Machine-learning estimates, not calculations

* F-43m GaP(110) on I-42m Cu2ZnGeSe4(001): ML-estimated r2SCAN+rVV10 W<sub>sep</sub> 0.59 J m⁻²